Rough figures, taken from calculations and perturbed at random.

Approximate r2SCAN meta-GGA | vacancy-mediated chlorine diffusion on the oxygen sublattice in θ-aluminum(III) oxide (singly positive) (remark: At the highest saddle the closed shell isn't the lowest electronic state) | migration barrier along [0 1 0] | 4.3 eV
Applied to the F_i-v_Ge complex in diamond-cubic germanium (Fd-3m, cubic), approximate HSE06 hybrid DFT gives the E_bind (positive if bound) for neutral defects as about 2.11 eV.
We report the approximate r2SCAN meta-GGA vacancy–solute binding energy (positive values indicate attraction) for Co migration by the vacancy mechanism in Au (Fm-3m, fcc, on Au's site, paired with a vacancy of Au) as -0.04 eV.
Approximate HSE06 hybrid DFT dopant energy in bulk Si relative to bulk Si0.75Ge0.25 for substitutional As on Ge or Si sites at the Si/Si0.75Ge0.25(001) heterointerface (areal density 1.66 × 10¹⁴ cm⁻²) (remark: the alloy is an ordered stand-in): about 0.1 eV.
Based on approximate HSE06 hybrid DFT, the segregation energy from bulk GaN for B in place of Al or Ga at the interface of AlN on GaN(0001) (2.85×10¹⁴ per cm²) is estimated at 0.0 eV.
We report the approximate HSE06 hybrid DFT E_bind (positive if bound) for neutral defects for the Zr_Ga-Fe_Ga complex in β-gallium sesquioxide (C2/m, monoclinic) as 0.71 eV.
In the approximate HSE06 + spin-orbit coupling description of the In0.0625Ga0.9375P0.3125Sb0.6875–Hg0.1875Zn0.8125Se0.625Te0.375 heterointerface grown on InP(110) (remark: this method failed a lab check: barrier for electrons), the conduction band offset Ec(Hg0.1875Zn0.8125Se0.625Te0.375) − Ec(In0.0625Ga0.9375P0.3125Sb0.6875) is -0.31 eV.
The value we adopt for the approximate HSE06 hybrid DFT metastable acceptor level (0/-) above Ev of P_Si in α-quartz silicon(IV) oxide is about 5.27 eV.
The approximate HSE06 hybrid DFT result for the acceptor level (0/-) below Ec of Ga_Sb in zincblende gallium(III) antimonide (remark: Ga_Sb(0) may not be converged; Ga_Sb(-1) may not be converged) is about 0.56 eV.
